Li<sub>2</sub>MgSnS<sub>4</sub> [P2/m] / ML-r2SCAN+rVV10 / estimated bandgap: 1.00 eV
interface between Au(111) and C49-type HfSi<sub>2</sub>(101) / ML-r2SCAN+rVV10 (remark: this method failed a lab check) / work of separation: 2.50 J/m2
Na<sub>4</sub>Mg<sub>3</sub>Sc<sub>3</sub>Ag<sub>2</sub>F<sub>21</sub> [P-1] / ML-r2SCAN+U / effective mass (holes): 24.0 mₑ
Bi<sub>2</sub>AsPSe<sub>6</sub>S<sub>2</sub> [P-4m2] / ML-r2SCAN and r2SCAN+rVV10 / optical dielectric constant: 10.0
Sb [R-3m], dilute-limit Sn incorporation / ML-r2SCAN+rVV10 / E<sub>sol</sub> relative to the pure solute element: 0.05 eV
Y<sub>4</sub>AgC<sub>2</sub> [Cmcm] / ML-r2SCAN, quasi-harmonic to first order / r²SCAN orientation-averaged coefficient of linear thermal expansion at 300 K: 9.5 ppm/°C
NbNi3 on AlSb(001) / ML-r2SCAN with HSE06 band edges (remark: this method failed a lab check) / electron Schottky barrier: 1.03 eV
3C-SiC(110)/Pd<sub>2</sub>Ge interface / ML-r2SCAN with HSE06 band edges (remark: this method failed a lab check) / electron Schottky barrier: 0.61 eV
Hf(0001)–1L WSSe (Se side down) interface / ML-r2SCAN+rVV10 with HSE06 band edges (remark: this method failed a lab check) / electron Schottky barrier: 0.75 eV
β-Ga<sub>2</sub>O<sub>3</sub>(001)/MoIr<sub>3</sub> interface / ML-r2SCAN with HSE06 band edges (remark: this method failed a lab check) / electron Schottky barrier: 0.85 eV
YHI<sub>2</sub> [R3m] / ML-DFT-HSE06 / estimated bandgap: 3.62 eV
MgCaGe<sub>2</sub>O<sub>6</sub> [C2/c] / ML-DFT-r2SCAN / optical dielectric constant: 3.19
Li<sub>3</sub>GdAs<sub>2</sub> [P-3m1], temperature: 300 / ML-DFT-r2SCAN / r2SCAN-BTE orientationally averaged lattice thermal conductivity at 300 K in the isotopically pure limit: 4.0 W m-1 K-1
amorphous Co49Sc29Fe22 oxide / ML-r2SCAN+rVV10 (remark: a learned potential made the glass) / elastic modulus: 113 GPa
orthorhombic BiF<sub>3</sub>, V<sub>F</sub> defect / ML-r2SCAN+rVV10 with HSE06 band edges (remark: further charges may be stable) / transition level ε(1+/0) measured from the VBM: 4.44 eV
SrAgMnTe<sub>3</sub> [P2<sub>1</sub>/m] / ML-r2SCAN+rVV10 / plasma energy ħω_p: 1.64 eV